Estimates for ideal, clean interfaces

Compound	Method	Remark	Work of separation [J/m²]
C2/m CuAl(001) on P63/mmc InSe(0001)	ML-predicted r2SCAN+rVV10	this method failed a lab check: work of separation	0.74
LiAlSi(110) [F-43m] on a ZrO2(100) [P42/nmc] substrate	ML-predicted r2SCAN+rVV10	-	1.29
Ir(111)/ScN(001)	ML-predicted r2SCAN+rVV10	this method failed its lab check	2.17
HfIr3(100) [Pm-3m] on a RuB2(110) [Pmmn] substrate	ML-predicted r2SCAN+rVV10	-	5.07